formula  space group  case  method  remark  result
Al3 Ca3 Ga14 Ni2  No. 166  -  ML-r²SCAN  -  bulk modulus 73 GPa
amorphous F39Se24Te37  -  -  ML-r2SCAN+D3  a learned potential made the glass  energy of formation -0.56 eV/atom
Na4 Ra1 Si2 Te6  No. 5  -  ML-r2SCAN+rVV10  -  average electron effective mass 0.63 m_e
lead selenide (100) [Fm-3m]/cadmium diarsenide (100) [I4_122] interface  -  -  ML-r2SCAN+rVV10 with HSE06 band edges  -  VBO (PbSe − CdAs2) 0.13 eV
monolayer α-In2Se3 (tetrahedral In down) on PdBi2  -  -  ML-r2SCAN+rVV10  -  ideal work of separation (unrelaxed) 0.32 J/m2
Pm-3m ScPt3(111) on P-4m2 AlInP2(100) [zincblende (110)]  -  -  ML-r2SCAN+rVV10 with HSE06 band edges  this method failed a lab check  Schottky barrier Φ_n 0.92 eV
I6 Na2 O18 Pt1  No. 143  interstitial hydrogen  ML-HSE06  further charges may be stable  ε(+1/0) − E_v 2.33 eV
silver (110)/single-layer WSi2N4 contact  -  -  ML-r2SCAN+rVV10  -  ideal work of separation (unrelaxed) 0.43 J/m2
Ba1 Bi2 Se3 Te2 Zn2  No. 162  -  ML-r2SCAN+rVV10  -  bulk modulus 37.3 GPa
F8 Li4 Zr1  No. 62  -  ML-r²SCAN  -  bulk modulus 62 GPa
Eu2 In1 O6 Sc1  No. 14  -  ML-r²SCAN  -  average electron effective mass 21.7 m_e
β-Al0.75In0.5Ga0.75O3/β-(AlxGa1−x)2O3 (x = 0.125), pseudomorphic on β-AlIn0.25Ga0.75O3(−201)  -  -  an ML model of a dielectric-dependent hybrid+SOC  this method failed a lab check  VBO (β-Al0.75In0.5Ga0.75O3 − β-Al0.25Ga1.75O3) 0.34 eV
AlxGa1−xAs (x = 0.3125)/GaAs1−xSbx (x = 0.125), pseudomorphic on In0.5Ga0.5As(001)  -  -  ML-HSE06+SOC  this method failed a lab check  CBO (GaAs0.875Sb0.125 − Al0.3125Ga0.6875As) -0.29 eV
Cs7 Na1 O16 Se4  No. 20  (101)-oriented surface  ML-r2SCAN+rVV10  -  surface formation energy 0.35 J/m2
Br2 O6 Zn1  No. 2  -  ML-r²SCAN  -  high-frequency relative permittivity 3.28
Se5 Te3 Ti3  No. 123  -  ML-r2SCAN+rVV10  without LO-TO splitting  highest-frequency Γ mode without LO–TO splitting 307 1/cm